Approximate values: calculated results with some random noise added.

The approximate r²SCAN trap level E_t − E_v (+/0) for the S–vacancy complex (SO–VO) in baddeleyite-type HfO₂ (remark: a level of S_O–v_O may be missing) is about 3.87 eV.
For H in an interfacial interstitial site of the Ge-on-Si(001) heterostructure (1.69×10¹⁴ per cm²), the E_seg (from bulk Ge) at the approximate HSE06 level of theory is -0.31 eV.
Our approximate PBE0 estimate of the trap level E_t − E_v (+/0) for a Sc monovacancy (VSc) in C-type O₃Sc₂ (remark: the host may rearrange around v_Sc(+1)) is 1.5 eV.
The value we adopt for the approximate HSE06 E_seg (from bulk Ge) of Bi substituting for Ge or Si at the Ge/Si(111) heterointerface (1.95×10¹⁴ per cm²) is about -0.10 eV.
[approximate HSE06] The pair binding energy (positive means attraction) for Fermi energy at mid-gap for the Be–Zn complex (BeGa–ZnGa) in zinc blende AsGa is -0.1 eV.
With the approximate PBE0 functional, the pair binding energy (positive means attraction) for F(O)⁺ + Sr(Hf)²⁻ → (F(O)-Sr(Hf))⁻ for the F–Sr complex (FO–SrHf) in o-HfO₂ (Pca2₁, orthorhombic) works out to 1.07 eV.
The entry for the hexagonal WSe₂ (0001)/hexagonal MoS₂ (0001) heterointerface records the approximate r²SCAN+rVV10 with HSE06 band edges valence band offset ΔE_v (positive if lower in the substrate) as about 0.1 eV.
Approximate HSE06+SOC | phosphorus replacing silicon at site 1 (surrounded by 3 Ge and 1 Si) in atomic layer 4 of sample 7 of an amorphous Ti₀.₅₀(Si,Ge)0.50 contact on Si₀.₅Ge₀.₅ | change in n-type Schottky barrier height | -1.21 eV
The table lists the approximate r²SCAN with HSE06 band edges n-type barrier height for a Nb₃In contact on diamond (001) (remark: this method failed its lab check) as about 4.2 eV.
Entry for the Ba–Cu complex (Ba(Hf)–Cuᵢ) in baddeleyite-type HfO₂: approximate HSE06 metastable trap depth E_c − E_t (2−/3−) = about 0.92 eV.
Within approximate r²SCAN+rVV10 with HSE06 band edges, the p-type barrier height for a hexagonal YSi₂ (101̄0)/cubic NiO (100) stack (remark: this method failed a lab check: a barrier's change between two metals on one substrate) comes to 3.21 eV.
We consider Ga- or In-site Mg at the In₀.₂₅Ga₀.₇₅N-on-GaN(0001) interface (2.85×10¹⁴ per cm²), for which the approximate r²SCAN energy on the Ga site in the fifth atomic layer of GaN relative to the main interface site is about 0.06 eV.
The value we adopt for the approximate r²SCAN pair binding energy (positive means attraction) for W(Hf)⁶⁻ + Y(Zr)⁻ → (W(Hf)-Y(Zr))⁷⁻ of the W–Y complex (WHf–YZr) in hafnium zirconium oxide HfZrO₄ (Pc, monoclinic, an ordered alloy) (remark: some electrons of W_Hf–Y_Zr(-7) may be the host's own; W_Hf–Y_Zr(-7) may not be converged; some electrons of W_Hf(-6) may be the host's own; W_Hf(-6) may not be converged; the host may rearrange around W_Hf(-6)) is -0.20 eV.
